compound, space group, case, theory, remark, result
Na7CaH24Pt4, R-3, -, ML-r2SCAN meta-GGA, -, G 15.3 GPa
(110) MnRuPtZn surface, F-43m, -, ML-RPBE, -, HCOO adsorption energy (RPBE) -1.22 eV
interface between Au2Pb and 4H-SiC(000-1), -, -, ML-r2SCAN with HSE06 band edges, this method failed a lab check, n-type barrier height 1.40 eV
a-(La2O3)0.625(Al2O3)0.298(ZrO2)0.077, -, -, ML-r2SCAN+rVV10, a learned potential made the glass, gravimetric density 5.48 g cm⁻³
film of Hf3AlN(001) on ThO2(111), -, -, ML-r2SCAN+rVV10 with HSE06 band edges, this method failed a lab check, n-type barrier height 1.48 eV
amorphous In46Ga42Zr12 oxide, -, -, ML-r2SCAN meta-GGA, a learned potential made the glass, dielectric constant κ (static) 15.2
Ba4ThCdAsF11, P2, -, ML-r2SCAN meta-GGA, -, bulk modulus B0 64 GPa
Fe2Zr3O4N2I4, P-3m1, -, ML-r2SCAN+rVV10, -, predicted bandgap energy 0.28 eV
Mg6VSn, Pm, -, ML-r2SCAN meta-GGA, -, G 24.0 GPa
Y4CuSn2, Cmcm, (130) surface, ML-r2SCAN meta-GGA, -, work function φ 3.59 eV
SnZrO3, Pm-3m, "Sn vacancy diffusion, ion charge: 2, path: the easiest", ML-HSE06 on a learned potential's paths, -, migration energy 1.71 eV
junction between GaAs1−xPx (x = 0.25) and Ge (substrate: GaAs(001)), -, -, ML-HSE06 with spin–orbit coupling, this method failed a lab check, conduction-band edge of Ge above that of GaAs0.75P0.25 -0.14 eV
Ag2AuCu, Fm-3m, -, ML-r2SCAN meta-GGA, -, bare plasma frequency ωpl 8.65 eV
junction between AlAs1−xPx (x = 0.75) and AlxGa1−xAs (x = 0.75) (substrate: GaAs0.33P0.67(110)), -, -, ML-HSE06 with spin–orbit coupling, this method failed a lab check, conduction-band edge of Al0.75Ga0.25As above that of AlAs0.25P0.75 0.16 eV
GeInGa, C2/m, -, ML-r2SCAN meta-GGA, -, predicted bandgap energy 0.00 eV
Bi6WO12, R-3, "neutral missing Bi atom, at the Bi-rich extreme", ML-r2SCAN meta-GGA, -, E_f 5.08 eV